Estimated by a model fitted to DFT

- NdPt2(110) (Fd-3m)/GdAlO3(100) (Pnma) interface: ML-r2SCAN+rVV10 (remark: this method failed a lab check: work of separation) work of separation W_sep 1.99 J/m²